Rough figures, taken from calculations and perturbed at random

[approximate HSE] alpha-Al2O3 (space group R-3c), Cl on O's site next to N on O's site: binding energy of the complex (Cl_O^{•} + N_O^{•} -> (Cl_O–N_O)^{••}, positive = bound) = 0.42 eV
[approximate HSE] cubic gallium(III) phosphide, Cd_Ga–Mg_Ga pair: binding energy of the complex (Cd_Ga′ + Mg_Ga′ + h⁺ -> (Cd_Ga–Mg_Ga)′, positive = bound) = 0.11 eV